Approximate values: calculated results with some random noise added.

Applied to diffusion of gold-site palladium via gold vacancies in Au (Fm3̄m, no. 225, fcc), approximate r2SCAN gives the solute-vacancy binding energy (positive = attractive) as about 0.0 eV.
Note that the approximate r2SCAN+rVV10 with HSE06 band edges VBO (Y₂O₃ relative to ZrS₃) for Ia-3 Y2O3(110) on P21/m ZrS3(001) is about 1.20 eV.
For beryllium substituted for aluminum or indium at the interface between In₀.₅Al₀.₅As and the InP(001) substrate (1.43×10¹⁴ cm⁻²), the approximate r2SCAN dopant energy in bulk In₀.₅Al₀.₅As relative to bulk InP is 0.0 eV.
Note that the approximate HSE06 (−1/−2) charge transition level above the VBM for substitutional zinc neighboring substitutional germanium in diamond cubic Si is 0.4 eV.
Approximate r2SCAN unrelaxed interfacial separation energy per unit area for a-SiO₂ with a CoTa metal gate (remark: a learned potential made the glass): 1.58 J/m².
The approximate r2SCAN number for the migration barrier along [1 0 0] of diffusion of titanium-site strontium via titanium vacancies in TiO₂ (I4₁/amd, no. 141, anatase, 6- charge state) (remark: The guest and the vacancy have formal charges of one sign, so they may repel, and be kept together only by the definition) is 1.70 eV.
Our approximate r2SCAN estimate of the lowest calculated energy vs. the NN pair (charge -1, separation 5.02 Å) for a fluorine-on-oxygen substitution neighboring a calcium-on-zirconium substitution in monoclinic ZrO₂ (P2₁/c, no. 14) is 0.51 eV.
The short answer is that the approximate HSE06 (0/−1) charge transition level below the CBM for N on O's site next to Nb on Hf's site in monoclinic HfO2 (P21/c) is 1.56 eV.
The short answer is that the approximate r2SCAN+rVV10 with HSE06 band edges CBO (AlInAs₂ relative to Gd₂Ti₂O₇) for P-4m2 AlInAs2(100) [zincblende (110)] on Fd-3m Gd2Ti2O7(110) (remark: 4f levels left out) is -1.16 eV.
The approximate r2SCAN+rVV10 result for the work of separation per unit area of Fm-3m VH2(110) on Fdd2 Ag2O3(010) (remark: this method failed a lab check: work of separation) is about 7.17 J/m².
Next is Bi2Te2S on GeBi2Te4 (remark: this method failed a lab check: barrier for holes), where approximate r2SCAN+rVV10 with HSE06 band edges puts the VBO (GeBi₂Te₄ relative to Bi₂Te₂S) at 0.9 eV.
In this work, the energy to move the dopant from the main interface site to the Ga site in the third atomic layer of GaAs for aluminum substituted for gallium or indium at the interface between In₀.₂₅Ga₀.₇₅As and the GaAs(001) substrate (1.56×10¹⁴ cm⁻²) at the approximate r2SCAN level is about 0.1 eV.
